Values estimated by a neural network for known or invented materials.

[ML-r2SCAN, quasi-harmonic to first order] ordered HfGe0.125Si0.875 (P-1): average linear CTE at 300 K (r2SCAN) = 7.6 ×10⁻⁶ K⁻¹
[ML-r2SCAN+rVV10 with HSE06 band edges] CuZn(110) bonded to 4H-type SiC(10−10): Φ_Bn = 1.78 eV
[an ML model of the study of adsorption in HSE06 (starting from r2SCAN's structures)] niobium sulfide Nb7S6 (P-1), (110) slab: HSE06-calculated nitrogen adsorption energy ΔE_N = -0.68 eV
[ML-r2SCAN] ordered NiS0.5Se0.5 (Amm2): predicted energy band gap = 0.00 eV
[ML-r2SCAN] Mo5Ge3 (P63/mcm), neutral Mo vacancy, Mo-rich: E_form = 0.12 eV
[ML-r2SCAN+rVV10] Si–Al–W–O–N glass (19.5 at.% Si, 8.1 at.% Al, 6 at.% W, 61.1 at.% O and 5.3 at.% N) (remark: a learned potential made the glass): dens. = 3.34 g/cm3
[ML-r2SCAN with HSE06's shift] InGeSe glass (atomic ratio In:Ge:Se = 9:14:77) (remark: a learned potential made the glass; this method failed a lab check): predicted Tauc gap energy E_T = 1.55 eV
[ML-r2SCAN+rVV10] CaTe (Fm-3m) (remark: without LO-TO splitting): highest Γ-point phonon frequency = 163 1/cm
[ML-r2SCAN+rVV10 with HSE06 band edges] ML α-In2Se3 (tetrahedral In down)/Bi(01-12) (remark: this method failed a lab check): Φ_Bn = 0.29 eV
[ML-r2SCAN] Sr4Ca6Ir2Pd10Au3 (Immm): predicted energy band gap = 0.00 eV
[ML-RPBE] intermetallic Co3Bi5 (Cmmm), (010) slab: specific surface energy = 0.07 J/m²
[ML-r2SCAN+rVV10] Cs2Ba2Te3As2Se3 (R-3m): shear modulus = 10.4 GPa
[ML-r2SCAN] SnW2O8 (P2/c): formation energy from the elements = -2.14 eV/atom
[ML-r2SCAN+rVV10] Ba2Ra2As2Se (I4/mmm): electron band mass = 0.30 m0
[ML-r2SCAN with HSE06 band edges] Er2Pt on Ge(110) (remark: this method failed a lab check; 4f levels left out): Φ_Bn = 0.51 eV
[ML-r2SCAN] Mg3TiAl12Pd2Au16 (Cm): predicted energy band gap = 0.00 eV
[ML-r2SCAN] PdZn on GaP(110): γ_int = 1.07 J/m²
[ML-HSE06] RbCd(NO2)3 (R3), O-site vacancy (V(O)) (remark: further charges may be stable): ε(+1/0) − E_v = 1.58 eV
[ML-r2SCAN+rVV10 with HSE06 band edges] ML WSe2/Re(10-10) (remark: this method failed a lab check): Φ_Bn = 0.75 eV
[ML-r2SCAN] bismuth scandium tungsten oxide BiScWO6 (P3): ion-clamped dielectric constant (r²SCAN) = 5.37
[ML-HSE06] SiW2Se4 (P-3m1): predicted energy band gap = 0.91 eV
[ML-r2SCAN+rVV10] Ca9As2PCl9 (Pm-3m), (111) surface: specific surface energy = 0.65 J/m²
[ML-r2SCAN+rVV10] manganese cerium selenide MnCeSe3 (P4/nmm): predicted energy band gap = 0.00 eV
[an ML model of a dielectric-dependent hybrid with spin–orbit coupling] LaGa0.25Sc0.75O3/BaTi0.75Ge0.25O3 on LaInO3(001) (remark: this method failed a lab check): conduction band step from LaGa0.25Sc0.75O3 to BaTi0.75Ge0.25O3 = -2.90 eV
[ML-r2SCAN+rVV10] rhombohedral BaTiO3(11-20) with a fcc Pt(111) overlayer (remark: this method failed a lab check): W_sep = 1.18 J/m²
[ML-r2SCAN] Y2Sc2Sn2C (I4/mmm), neutral C vacancy, C-rich: E_form = 1.79 eV
[ML-r2SCAN] crystalline MnAlN2 gate electrode on a-HfO2 (remark: a learned potential made the glass; this method failed a lab check): effective gate work function φ_m,eff = 3.93 eV
[ML-HSE06 with spin–orbit coupling] Al0.5625Ga0.4375As0.8125P0.1875/InAlP (50% In) heterostructure on a (001) InP substrate (remark: this method failed a lab check): conduction band step from Al0.5625Ga0.4375As0.8125P0.1875 to In0.5Al0.5P = -0.02 eV
[ML-r2SCAN with HSE06 band edges] lithium iron cobalt oxide Li2FeCoO4 (P4mm), C incorporated on the O sublattice (C(O)) (remark: further charges may be stable): ε(0/−1) − E_v = 2.06 eV
[ML-HSE06] Mg4Al2Zn6Se3O22 (C2/c), O-site vacancy (V(O)) (remark: further charges may be stable): ε(+1/0) − E_v = 1.64 eV
[ML-r2SCAN+rVV10] cesium barium phosphide CsBaP3 (I-4): formation energy from the elements = -0.81 eV/atom
[ML-r2SCAN] intermetallic ZrCu4Al (F-43m): formation energy from the elements = -0.20 eV/atom